| formula | symmetry | theory | result |
|---|---|---|---|
| GaTiAsO6 | Pnc2 | ML-r2SCAN | electronic permittivity by r2SCAN 5.03 |
| La6Y3Al3V3Se14S7 | Pna21 | ML-r2SCAN | electronic permittivity by r2SCAN 7.47 |
| C11H10BrN3O | P-1 | ML-HSE06 | electronic permittivity 3.01 |
| Cd6(OH)S5Br | P21/m | ML-r2SCAN | electronic permittivity by r2SCAN 5.04 |
| La2YScSe6 | P2_1/c | ML-r2SCAN | electronic permittivity 7.66 |
| In2Ga4Ag4S5O6 | C2 | ML-r2SCAN and r2SCAN+rVV10 | electronic permittivity 5.37 |
| Sr2ZnSbAs | Cmc21 | ML-r2SCAN | electronic permittivity by r2SCAN 9.3 |
| CrY2V4O16 | P-1 | ML-HSE06 | electronic permittivity 3.59 |
| Zn2MnSb2O8 | C2/c | ML-HSE06 | electronic permittivity 3.84 |
| BaSnHf2Se2Te4 | Pmn2_1 | ML-HSEsol | electronic permittivity 12.0 |
| Li2Al3InP2N8 | P2_1/c | ML-HSE06 | electronic permittivity 4.17 |
| BaCa2As2 | P-3m1 | ML-HSE06 | electronic permittivity 6.39 |
| Ag2B2SeS3O16 | P4/ncc | ML-HSE06 | electronic permittivity 2.75 |
| GaTaO4 | I4_1md | ML-r2SCANh | electronic permittivity 4.45 |
| Ca3GeS4 | Pmm2 | ML-HSE06 | electronic permittivity 6.49 |
| LiSrSb2O6(OH) | Ama2 | ML-HSE06 | electronic permittivity 3.25 |
| YAlAs2 | P2_1/c | ML-HSEsol | electronic permittivity 10.7 |
| ZrCaO4 | C2/m | ML-r2SCAN+U and HSE06 | electronic permittivity 3.51 |
| OsAsSe | P2_1/c | ML-r2SCAN | electronic permittivity by r2SCAN 16.7 |
| C5H5CuN4 | Pca2_1 | ML-r2SCAN | electronic permittivity 3.17 |
| CoNpF6 | R-3m | ML-HSE06 | electronic permittivity 2.31 |
| SrFeO(BO3) | Pnma | ML-r2SCAN+U and HSE06 | electronic permittivity 3.68 |
| Mg3CoO6 | P4_122 | ML-r2SCANh | electronic permittivity 5.82 |
| K4BN2Cl | Pmm2 | ML-r2SCAN | electronic permittivity by r2SCAN 2.79 |